Estimates only: a machine-learned model predicted what each named method would give, and no value below is a calculation or measurement. Some random noise has been added.

[surrogate r2SCAN+rVV10] The film-substrate work of separation (including relaxation, with the impurity remaining on the surface where it is more stable) for a film of Au(111) on monoclinic tungsten trioxide-type WO3(001) with 1.0e15 H atoms per square centimetre at the interface (remark: this method failed a lab check: a work of adhesion's change between two substrates) is 0.3 J/m².
The surrogate r2SCAN functional places the relaxed adhesion energy (work per area to split the interface, minimized over which surface keeps the impurity) for CoSi(110) (FeSi structure) covered first with Cl at 2.8 atoms per nm² and then with CuZn(110) (remark: not checked against measurements) at 1.2 J/m².
Q: What is the surrogate r2SCAN work of separation (relaxed, with the impurity staying on whichever surface gives the lower energy) for a film of CoAl(110) on C54-type TiSi2(111) with F at 4.5 atoms per nm² at the interface (remark: not checked against measurements)? A: about 1.9 J/m².
Q: What is the surrogate r2SCAN+rVV10 relaxed interfacial work of separation for an interface holding 3/4 ML of Cl between Pt3Sn(111) and CaF2(111) (fluorite structure) (remark: this method failed a lab check: a work of adhesion's change between two substrates)? A: 0.21 J/m².
Next is the Ni(111)/PtCoO2(01-12) (delafossite structure) junction incorporating 8.7 atoms of N per square nanometre (remark: not checked against measurements), where surrogate r2SCAN puts the film-substrate work of separation (including relaxation, with the impurity remaining on the surface where it is more stable) at 1.5 J/m².
For the Ir(111)/RuO2(110) (rutile structure) boundary decorated with S at a dose of 1.1e15 cm^-2 (remark: not checked against measurements), surrogate r2SCAN gives the work of separation as 0.3 J/m².
Our surrogate r2SCAN+rVV10 estimate of the relaxed film-substrate work of separation for a film of Ru(0001) on YF3(001) (β-YF3 structure) with B at a dose of 8.0e14 cm^-2 at the interface (remark: this method failed a lab check: a work of adhesion's change between two substrates) is 1.15 J/m2.
Entry for Mo(110) bonded to Mo-ended CuAl2-type Mo2B(001) with H at 0.11 monolayer coverage in between (remark: this method has passed no lab check, and failed one on pairs that react): surrogate r2SCAN+rVV10 relaxed work of separation = about 5.5 J/m2.
For the work of separation of the AgMg(110)-on-GaN(10-10) (wurtzite structure) interface carrying 8.1 atoms of S per square nanometre (remark: not checked against measurements), surrogate r2SCAN yields 0.55 J/m2.
Q: What is the surrogate r2SCAN interfacial work of separation (both surfaces relaxed, impurity retained by the one that binds it more strongly) for Ti5Si3(10-10) (Mn5Si3 structure) coated with Ta(110), with C impurities at 9.2e14 cm⁻² at the boundary (remark: not checked against measurements)? A: 3.6 J/m².
Next is the Ir(001)/zircon-type ZrSiO4(100) interface after the addition of 2.5 atoms/nm² of O (remark: not checked against measurements), where surrogate r2SCAN puts the relaxed adhesion energy (work per area to split the interface, minimized over which surface keeps the impurity) at 0.83 J/m2.
Question: For FeB-type TiSi(001) coated with Au(111), with an amount of B equivalent to 0.43 ML at the boundary (remark: this method has passed no lab check, and failed one on pairs that react), what is the work of adhesion (energy per area to part the interface into relaxed surfaces, leaving the impurity where the energy is lower) in surrogate r2SCAN+rVV10? Answer: about 2.2 J/m².
For Ir(111) on rock salt-type KCl(001) with 5.1 atoms/nm² of C trapped beneath the film (remark: this method failed a lab check: a work of adhesion's change between two substrates), surrogate r2SCAN+rVV10 gives the interfacial work of separation (both surfaces relaxed, impurity retained by the one that binds it more strongly) as 0.5 J/m².
The table lists the surrogate r2SCAN+rVV10 relaxed work of separation for a layer of Au(111) on a substrate of TiSi(001) (FeB structure) with Cr at 0.57 monolayer coverage sandwiched between them (remark: this method has passed no lab check, and failed one on pairs that react) as 3.5 J/m2.
Evaluating the relaxed work of adhesion for the Ni(111)/β-gallia-type Al2O3(100) boundary decorated with H at an areal density of 12.3 nm^-2 (remark: not checked against measurements) with surrogate r2SCAN gives about 0.1 J/m2.
